Properties predicted by machine learning for real and hypothetical materials (not calculations):

BL Ta<sub>2</sub>S by ML-r²SCAN+rVV10 (remark: this method failed a lab check) → W<sub>sep</sub> 0.62 J m⁻²
ZnCeCsTe<sub>3</sub> in Cmcm, No. 63, (010) face, from the bulk band edges by ML-DFT-HSE06 → IP 3.2 eV
Sc3AsO6 in P21/c, (001) surface by ML-DFT-r2SCAN → E<sub>surf</sub> 0.6 J m⁻²
In<sub>x</sub>Ga<sub>1−x</sub>As (x = 0.4375)/In<sub>0.5625</sub>Al<sub>0.4375</sub>As<sub>0.6875</sub>Sb<sub>0.3125</sub>, coherently strained to (001)-oriented InP by ML-HSE06+SOC (remark: this method failed a lab check) → conduction band offset of the second layer with respect to the first layer 0.5 eV